Estimates for ideal, clean interfaces

When Im-3m Na(100) on F-43m LiZnP(110) is calculated with estimated r²SCAN+rVV10 (remark: this method failed a lab check: work of separation), the separation work is 0.55 J/m^2.
When ZrRu(110) [Pm-3m] deposited on scandium trialuminide (110) [Pm-3m] is calculated with estimated r²SCAN+rVV10, the separation work is 3.28 J/m^2.
When Cmc21 MoP2(010) on F-43m BeSe(110) is calculated with estimated r²SCAN+rVV10 (remark: this method failed a lab check: work of separation), the separation work is 0.34 J/m^2.
When the S-terminated Ti2SC(0001)/aluminum(001) interface is calculated with estimated r²SCAN+rVV10 (remark: this method has passed no lab check, and failed one on pairs that react), the ideal work of separation (W_sep) is 1.72 J/m^2.
When lanthanum(0001) [P6_3/mmc] deposited on zirconia(110) [Fm-3m] is calculated with estimated r²SCAN+rVV10 (remark: this method failed a lab check: work of separation), the separation work is 1.79 J/m^2.
When aluminum(110) [Fm-3m] deposited on Mo3Ge(100) [Pm-3n] is calculated with estimated r²SCAN+rVV10, the separation work is 3.94 J/m^2.
When the Ti-terminated calcium titanate (010)/copper(111) interface is calculated with estimated r²SCAN+rVV10 (remark: this method failed a lab check: a work of adhesion's change between two substrates), the ideal work of separation (W_sep) is 1.13 J/m^2.
We ran estimated r²SCAN+rVV10 on Pm-3m Ti3InN(100) on P4/nmm LaCuOSe(100) (remark: this method failed a lab check: work of separation) and found that its separation work is 1.87 J/m^2.
We ran estimated r²SCAN+rVV10 on Pbcn W2C(010) on P63mc CdBr2(0001) (remark: this method failed a lab check: work of separation) and found that its separation work is 1.06 J/m^2.
We ran estimated r²SCAN+rVV10 on C2/m Pt3Si(10-1) on P-6m2 MoP(0001) and found that its separation work is 4.4 J/m^2.
We ran estimated r²SCAN+rVV10 on barium stannate (100) [Pm-3m] deposited on scandium oxysulfide (0001) [P6_3/mmc] and found that its separation work is 1.6 J/m^2.
We ran estimated r²SCAN+rVV10 on platinum manganese (110) [P4/mmm] deposited on zinc sulfide (10-10) [P6_3mc] (remark: this method failed a lab check: work of separation) and found that its separation work is 1.48 J/m^2.
We ran estimated r²SCAN+rVV10 on LuIr2(111) [Fd-3m] deposited on ytterbium(100) [Fm-3m] and found that its separation work is 3.07 J/m^2.
We ran estimated r²SCAN+rVV10 on scandium antimonide (100) [Fm-3m] deposited on scandium digermanide (010) [Cmcm] and found that its separation work is 1.44 J/m^2.
When Co2MnSi(111) [Fm-3m] deposited on lithium(100) [Im-3m] is calculated with estimated r²SCAN+rVV10, the separation work is 2.64 J/m^2.
We ran estimated r²SCAN+rVV10 on Pt3Ge2(101) [Pnma] deposited on diyttrium carbide (10-14) [R-3m] and found that its separation work is 2.88 J/m^2.
When scandium monosilicide (010) [Cmcm] deposited on platinum(II) sulfide (112) [P4_2/mmc] is calculated with estimated r²SCAN+rVV10 (remark: this method failed a lab check: work of separation), the separation work is 2.91 J/m^2.
We ran estimated r²SCAN+rVV10 on TmIn3(100) [Pm-3m] deposited on yttrium diboride (10-11) [P6/mmm] and found that its separation work is 2.17 J/m^2.
When P-62m Pd2Ge(10-10) on Im-3m Ta(110) is calculated with estimated r²SCAN+rVV10, the separation work is 4.27 J/m^2.
We ran estimated r²SCAN+rVV10 on Ni3Sn4(100) [C2/m] deposited on Hf5Si3(0001) [P6_3/mcm] and found that its separation work is 3.97 J/m^2.
We ran estimated r²SCAN+rVV10 on lutetium(10-11) [P6_3/mmc] deposited on tantalum disilicide (10-10) [P6_422] and found that its separation work is 3.59 J/m^2.
We ran estimated r²SCAN+rVV10 on Pm-3m YPt3(100) on P-3m1 CaCd2Sb2(0001) (remark: this method failed a lab check: work of separation) and found that its separation work is 2.28 J/m^2.
When Fm-3m KBr(110) on P-4m2 InGaSb2(100) [zincblende (110)] is calculated with estimated r²SCAN+rVV10, the separation work is 0.5 J/m^2.
When Zr2Ni(110) [I4/mcm] deposited on LaZn5(11-21) [P6/mmm] is calculated with estimated r²SCAN+rVV10, the separation work is 2.88 J/m^2.
We ran estimated r²SCAN+rVV10 on tetrapalladium sulfide (100) [P-42_1c] deposited on bismuth oxide (010) [P2_1/c] (remark: this method failed a lab check: work of separation) and found that its separation work is 1.1 J/m^2.
When pentatungsten trisilicide (100) [I4/mcm] deposited on strontium sulfide (100) [Fm-3m] is calculated with estimated r²SCAN+rVV10 (remark: this method failed a lab check: work of separation), the separation work is 1.32 J/m^2.
When dicobalt boride (101) [I4/mcm] deposited on calcium peroxide (001) [I4/mmm] is calculated with estimated r²SCAN+rVV10 (remark: this method failed a lab check: work of separation), the separation work is 3.59 J/m^2.
When Ir3Si4(100) [Pnma] deposited on cadmium(10-10) [P6_3/mmc] is calculated with estimated r²SCAN+rVV10, the separation work is 1.98 J/m^2.
When R-3m BaGeF6(10-10) on Fd-3m ZnAl2S4(100) is calculated with estimated r²SCAN+rVV10, the separation work is 0.45 J/m^2.
When Pt6Si5(001) [P2_1/m] deposited on lanthanum monotelluride (100) [Fm-3m] is calculated with estimated r²SCAN+rVV10, the separation work is 1.93 J/m^2.
When P6/mmm NdGa2(10-11) on P3121 BaZnO2(0001) is calculated with estimated r²SCAN+rVV10 (remark: this method failed a lab check: work of separation), the separation work is 1.7 J/m^2.
We ran estimated r²SCAN+rVV10 on the lanthanum indate (100)/AgMg(110) interface (remark: this method failed a lab check: a work of adhesion's change between two substrates) and found that its ideal work of separation (W_sep) is 1.64 J/m^2.